Surrogate-model predictions

| formula | method | remark | work of separation [J/m²] |
|---|---|---|---|
| tetragonal Pd4S(100) on a mullite-type Bi2Al4O9(010) substrate | ML-predicted r2SCAN+rVV10 | this method failed a lab check: work of separation | 0.8 |
| tetragonal BaMoO4(001) on a tetragonal BaTiO3(110) substrate | ML-predicted r2SCAN+rVV10 | - | 0.9 |